Estimated by a model fitted to DFT

| Crystal | Functional | Remark | Work of separation W_sep [J/m²] |
|---|---|---|---|
| fcc Ni(111)/L12 VIr3(110) interface | estimated r2SCAN+rVV10 | - | 4.47 |
| I4/mcm Ni2B(211) on Fm-3m BaS(100) | estimated r2SCAN+rVV10 | this method failed a lab check: work of separation | 1.06 |
| hexagonal SrAg5(0001)/rhombohedral Ti2O3(0001) interface | estimated r2SCAN+rVV10 | - | 1.53 |
| bcc Na(110)/WC-type ZrTe(11-20) interface | estimated r2SCAN+rVV10 | - | 0.68 |
| orthorhombic YGe(010)/cubic PtAl(110) interface | estimated r2SCAN+rVV10 | - | 2.95 |
| P42/mnm RuO2(101) on Pm-3m RbCaF3(100) | estimated r2SCAN+rVV10 | this method failed a lab check: work of separation | 0.98 |
| film of Ta(110) on B-terminated ScB2(0001) | estimated r2SCAN+rVV10 | this method has passed no lab check, and failed one on pairs that react | 7.71 |
| α-Ti3SiC2(10-12)/δ-NbN(100) interface | estimated r2SCAN+rVV10 | - | 2.81 |
| cubic LaMg(110)/monoclinic Al2O3(100) interface | estimated r2SCAN+rVV10 | this method failed a lab check: work of separation | 0.8 |
| Cmce CoGe2(110) on I-42d ZnCN2(100) | estimated r2SCAN+rVV10 | this method failed a lab check: work of separation | 0.67 |
| cubic ZrMo2(111)/4H SiC(0001)A interface | estimated r2SCAN+rVV10 | this method failed a lab check: work of separation | 5.4 |
| CrB-type NiB(110)/hexagonal BaAgP(10-12) interface | estimated r2SCAN+rVV10 | this method failed a lab check: work of separation | 1.88 |
| β′-TaRu(110)/hexagonal MoSe2(0001) interface | estimated r2SCAN+rVV10 | this method failed a lab check: work of separation | 1.28 |
| fcc Ag(111)/spinel MgSc2S4(100) interface | estimated r2SCAN+rVV10 | this method failed a lab check: work of separation | 0.77 |
| orthorhombic TiSi(210)/cubic La(111) interface | estimated r2SCAN+rVV10 | - | 2.37 |
| tetragonal Zr3Si(100)/trigonal SrSb2O6(10-12) interface | estimated r2SCAN+rVV10 | this method failed a lab check: work of separation | 4.11 |
| cubic Ti2C(111)/PbFCl-type BaHCl(001) interface | estimated r2SCAN+rVV10 | this method failed a lab check: work of separation | 1.02 |
| tetragonal MnPd(110)/monoclinic HfSe3(001) interface | estimated r2SCAN+rVV10 | this method failed a lab check: work of separation | 1.35 |
| rhombohedral AlF3(10-14)/hexagonal BaAgSb(10-10) interface | estimated r2SCAN+rVV10 | - | 0.58 |
| trigonal IrGe4(10-10)/hexagonal ZnS(10-10) interface | estimated r2SCAN+rVV10 | this method failed a lab check: work of separation | 0.92 |
| rock-salt InTe(110)/orthorhombic CoGe2(110) interface | estimated r2SCAN+rVV10 | - | 1.51 |
| Pm-3m YPt3(110) on I4/mmm Cs2HgO2(110) | estimated r2SCAN+rVV10 | this method failed a lab check: work of separation | 1.41 |
| Fm-3m Pb(100) on P6422 TaSi2(10-11) | estimated r2SCAN+rVV10 | - | 1.59 |
| fcc Au(111)/tetragonal FePt(101) interface | estimated r2SCAN+rVV10 | - | 2.9 |